Surrogate-model predictions

With ML-estimated r2SCAN+rVV10, we obtain for orthorhombic SrSi6N8 (100)/tetragonal Ag2BaGeS4 (001) a work of interfacial separation of 1.34 J m-2.
Calculations on cubic YbHg (100)/hexagonal CdSe (11-20) with ML-estimated r2SCAN+rVV10 (remark: this method failed a lab check: work of separation) yield a work of interfacial separation of 1.85 J m-2.
Calculations on tetragonal TiAl3 (101)/cubic CsF (110) with ML-estimated r2SCAN+rVV10 (remark: this method failed a lab check: work of separation) yield a work of interfacial separation of 1.03 J m-2.
With ML-estimated r2SCAN+rVV10, we obtain for hexagonal Pt2Ge (10-11)/cubic V3Ge (100) a work of interfacial separation of 4.15 J m-2.
Calculations on orthorhombic Nb5B6 (010)/cubic VH2 (110) with ML-estimated r2SCAN+rVV10 yield a work of interfacial separation of 3.65 J m-2.
With ML-estimated r2SCAN+rVV10, we obtain for rhombohedral Ni3C (11-23)/CdI2-type PdTe2 (0001) a work of interfacial separation of 2.09 J m-2.
Calculations on cubic ZrMo2 (111)/orthorhombic BaCl2 (001) with ML-estimated r2SCAN+rVV10 (remark: this method failed a lab check: work of separation) yield a work of interfacial separation of 0.9 J m-2.
Calculations on hexagonal NbSe2 (0001)/monoclinic Nb2O5 (001) with ML-estimated r2SCAN+rVV10 (remark: this method failed a lab check: work of separation) yield a work of interfacial separation of 0.22 J m-2.
With ML-estimated r2SCAN+rVV10, we obtain for hexagonal VB2 (10-12)/face-centered cubic Pd (100) a work of interfacial separation of 4.52 J m-2.
With ML-estimated r2SCAN+rVV10, we obtain for body-centered cubic Mo (110)/trigonal SrMg2As2 (10-11) (remark: this method failed a lab check: work of separation) a work of interfacial separation of 1.61 J m-2.
With ML-estimated r2SCAN+rVV10, we obtain for TaN (10-10) [P-62m]/orthorhombic Ge2ON2 (100) (remark: this method failed a lab check: work of separation) a work of interfacial separation of 3.79 J m-2.
With ML-estimated r2SCAN+rVV10, we obtain for cubic ScAl3 (100)/cubic ZrRh3 (111) a work of interfacial separation of 4.41 J m-2.
Calculations on orthorhombic LiC (011)/tetragonal ThOTe (001) with ML-estimated r2SCAN+rVV10 yield a work of interfacial separation of 0.29 J m-2.
Calculations on Ni(001) on MoSi2(101) (molybdenum disilicide structure) with ML-estimated r2SCAN+rVV10 (remark: this method has passed no lab check, and failed one on pairs that react) yield a work of separation (WoS) of 4.39 J m-2.
Calculations on tetragonal VNi3 (001)/NaCl-type NaI (100) with ML-estimated r2SCAN+rVV10 (remark: this method failed a lab check: work of separation) yield a work of interfacial separation of 0.68 J m-2.
With ML-estimated r2SCAN+rVV10, we obtain for rhombohedral Ti2O3 (0001)/γ-Ni (111) a work of interfacial separation of 2.69 J m-2.
Calculations on rhombohedral Sb (01-15)/cubic BaF2 (111) with ML-estimated r2SCAN+rVV10 (remark: this method failed a lab check: work of separation) yield a work of interfacial separation of 0.21 J m-2.
Calculations on orthorhombic TlF (100)/orthorhombic GdScO3 (110) with ML-estimated r2SCAN+rVV10 yield a work of interfacial separation of 0.88 J m-2.
Calculations on CsCl-type TiTc (110)/tetragonal Nd2O2Te (103) with ML-estimated r2SCAN+rVV10 (remark: this method failed a lab check: work of separation) yield a work of interfacial separation of 1.89 J m-2.
With ML-estimated r2SCAN+rVV10, we obtain for γ-Ni (100)/rhombohedral Bi (01-12) a work of interfacial separation of 2.38 J m-2.
Calculations on cubic TiC (100)/cubic RhSi (110) with ML-estimated r2SCAN+rVV10 yield a work of interfacial separation of 2.31 J m-2.
Calculations on I4/mcm Mo2B(001) on Cmcm BaZnOS(010) with ML-estimated r2SCAN+rVV10 (remark: this method failed a lab check: work of separation) yield a work of interfacial separation of 1.49 J m-2.
Calculations on trigonal Ta2C (0001)/tetragonal AlGaAs2 (001) [zincblende (100)] with ML-estimated r2SCAN+rVV10 (remark: this method failed a lab check: work of separation) yield a work of interfacial separation of 2.61 J m-2.
With ML-estimated r2SCAN+rVV10, we obtain for hexagonal SrIn2P2 (0001)/hexagonal CdS (0001)A a work of interfacial separation of 1.07 J m-2.